Estimated by a model fitted to DFT

With surrogate r2SCAN+rVV10, we obtain for Ti₃AlN(100) (Pm3̄m)/TaNi₃(001) (Pmmn) an ideal work of separation of 3.99 J/m2.

With surrogate r2SCAN+rVV10, we obtain for Pd₂Si(101̄0) (P6̄2m)/Pm(0001) (P6₃/mmc) an ideal work of separation of 3.58 J/m2.